Properties predicted by machine learning for materials that may not exist (not first-principles results).

ML-RPBE run on CeHfGeAs₂ (11-20) (space group R3, rhombohedral) finished: adsorption energy of C by RPBE = 2.98 eV
ML-r2SCAN+rVV10 run on cubic SiC₂N₄(111)/trigonal La₂O₂S(0001) stack (remark: this method failed a lab check) finished: work of separation = 1.21 J/m²
ML-r2SCAN meta-GGA run on CsRbCdH₄ (space group Cmcm, orthorhombic) finished: mean electron effective mass = 0.58 electron masses
ML-r2SCAN meta-GGA run on Ca in Ir at 450 K finished: free energy of segregation to grain boundaries = -1.54 eV
ML-HSE06 hybrid DFT run on BaCu(AsO₄)F (100) (space group P2₁2₁2₁, orthorhombic), from the bulk band edges finished: ionization potential = 7.60 eV
ML-r2SCAN+rVV10 run on TiCe₂S₆ (space group C2/m, monoclinic) finished: hole mass = 0.94 m_e
ML-HSE06 with spin–orbit coupling run on Ga₀.₀₆₂₅In₀.₉₃₇₅P/Al₀.₃₇₅In₀.₆₂₅As interface, coherently strained to (110)-oriented In₀.₆₈₇₅Al₀.₃₁₂₅P (remark: this method failed a lab check) finished: hole barrier from the first layer into the second = -0.35 eV
ML-r2SCAN meta-GGA run on amorphous CaZrCu (atomic ratio Ca:Zr:Cu = 43:41:16) (remark: a learned potential made the glass; the modulus is about 15% above a fully relaxed glass's) finished: Young's modulus = 30.2 GPa
ML-r2SCAN with HSE06 band edges run on La₃Mo₄O₁₆F (space group P-1, triclinic), hydrogen in an interstitial position, at the allowed chemical potentials that minimize its formation energy (remark: further charges may be stable) finished: formation energy with Fermi level in mid gap = 0.06 eV
ML-r2SCAN+U run on LaMn3V4O12 (space group Im-3) finished: shear modulus = 100 GPa
ML-HSE06 hybrid DFT run on amorphous Si68Y17La15 oxynitride with 30% N (remark: a learned potential made the glass) finished: estimated gap with tail states = 4.52 eV
ML-r2SCAN meta-GGA run on TiAlGaCo₆S₈O₃ (space group P2₁, monoclinic) finished: formation energy = -1.09 eV per atom
ML-HSE06 hybrid DFT run on SrCa₄MgGe₄O₁₄ (space group P-42₁m, tetragonal) finished: estimated band gap = 5.32 eV
ML-r2SCAN meta-GGA run on SrCaSnAu (space group Amm2, orthorhombic) finished: plasma frequency = 3.04 eV
ML-r2SCAN meta-GGA run on Nb₂Pd₈Ge (001) (space group Immm, orthorhombic) finished: surface energy = 1.57 J/m²
ML-r2SCAN meta-GGA run on La3Au5 (space group P4/mmm) finished: bulk modulus = 78 GPa